1. MgTiO3 (I4/mcm), (101) surface, from the bulk band edges: ML-r²SCAN ionisation energy 6.99 eV
2. strontium hafnium nitride SrHfN₂ (P4/nmm, No. 129): ML-r²SCAN r2SCAN-calculated ε_inf 6.02
3. Al on O-terminated diamond(110): ML-r²SCAN energy per unit interface area -4.68 J/m2
4. monoclinic indium niobate (010)/orthorhombic barium chloride (001) interface: ML-r2SCAN+rVV10 (remark: this method failed a lab check) work of separation 0.64 J/m2
5. manganese niobium tin nitride Mn₂Nb₁₀Sn₄N₅ (I4/mmm, No. 139): ML-r²SCAN ħω_p 2.87 eV
6. barium selenide BaSe (Fm3̄m, No. 225), Tl at the Ba position: ML-r2SCAN+rVV10 with HSE06 band edges (remark: further charges may be stable) ε(0/-1) − E_v 0.97 eV
7. amorphous Se₀.₄₄Te₀.₃₁Si₀.₁₄Sn₀.₁₁: ML-r2SCAN+rVV10 (remark: a learned potential made the glass) density (d) 4.63 g/cm3
8. iron palladium sulfide Fe₂PdS₄ (P4̄m2, No. 115), (115) surface: ML-r2SCAN+rVV10 surface energy per unit area 0.70 J/m2
9. amorphous Si62Ni36La2 oxide: ML-r2SCAN with HSE06's shift (remark: a learned potential made the glass; this method failed a lab check) predicted Tauc bandgap E_g 5.21 eV
10. Ta₃Sn/zinc telluride (110) Schottky junction: ML-r²SCAN energy per unit interface area 1.09 J/m2
11. Hf4SnC3 (P63/mmc), Hf and C on each other's sites, charge: 0: ML-r²SCAN total energy change on exchanging the positions of two nearby atoms 10.19 eV
12. VRh/InAlAs₂ (001) Schottky junction: ML-r2SCAN with HSE06 band edges (remark: this method failed a lab check) n-type Schottky barrier 0.59 eV
13. AsF₄KO (P2₁/c, No. 14), at T = 300 K: ML-r²SCAN isotopically pure lattice thermal conductivity 0.78 W/m·K
14. monolayer arsenene on HfTe2: ML-r2SCAN+rVV10 with HSE06 band edges (remark: this method failed a lab check) n-type Schottky barrier 1.27 eV
15. Ir (Fm-3m), dilute Cr solute: ML-r²SCAN ΔH_sol (elemental solute reference) -0.88 eV
16. Zr (P6/mmm, No. 191), dilute Si impurity: ML-r²SCAN ΔH_sol (elemental solute reference) -0.95 eV
17. Pd₁₃Ti₃ intermetallic (Fd3̄m, No. 227), neutral Pd vacancy, Pd-rich: ML-r²SCAN formation enthalpy 1.21 eV
18. silver gold selenide AgAuSe (Fddd, No. 70), Ag diffusion via vacancies, path: the easiest: ML-r2SCAN+rVV10 on a learned potential's paths activation energy for migration 0.25 eV
19. nickel aluminum phosphide Ni₇AlP (Pmmm, No. 47): ML-r²SCAN E_form -0.36 eV per atom
20. Al₂CoNdRh₆Ru₃ (Fmm2, No. 42): ML-r²SCAN ħω_p 2.96 eV
21. Zr₆PtIn intermetallic (Pm3̄, No. 200), interstitial Pt diffusion, path: the easiest: ML-r2SCAN on a learned potential's paths activation energy for migration 1.13 eV
22. barium protactinium tin oxide Ba₅Pa₂Sn₃O₅ (I4/mmm, No. 139), (114) surface: ML-r²SCAN E_vac − E_F 2.33 eV
23. Pd, dilute Cr impurity: ML-r²SCAN ΔH_sol (elemental solute reference) -0.69 eV
24. silver vanadium oxide AgVO₃ (R3c, No. 161), (112̄0) surface: ML-r2SCAN+rVV10 surface energy per unit area 0.85 J/m2